Machine-learning estimates, not calculations

With ML-hybrid DFT (HSE06), we obtain for the La_Zr–Na_Hf complex in ordered Hf₀.₅Zr₀.₅O₂ (Pc) (an ordered alloy) a binding energy (positive if bound) for La_Zr (q = -1) + Na_Hf (q = -1) → (La_Zr-Na_Hf) (q = -2) of 0.36 eV.
With surrogate hybrid DFT (HSE06), we obtain for the Crᵢ–Mnᵢ complex in monoclinic zirconium(IV) oxide (P2₁/c) a binding energy (positive if bound) for Crᵢ (q = +1) + Mnᵢ (q = +2) → (Crᵢ-Mnᵢ) (q = +3) of 0.21 eV.
Calculations on F on C's site next to interstitial F in C (Fd-3m) with estimated hybrid DFT (HSE06) yield a binding energy (positive if bound) for F_C (q = +1) + Fᵢ (q = -1) → (F_C-Fᵢ) (q = 0) of 4.39 eV.
Calculations on the C_As–Hᵢ complex in zinc-blende gallium monoarsenide (F4̄3m) with surrogate hybrid DFT (HSE06) yield a binding energy (positive if bound) for C_As (q = -1) + Hᵢ (q = +1) → (C_As-Hᵢ) (q = 0) of 1.36 eV.